compound, functional, remark, estimated Tauc gap [eV]
non-crystalline P28.3Ta1.5O61.8N8.4, ML-r2SCAN with HSE06's shift, a learned potential made the glass; this method failed a lab check, 5.50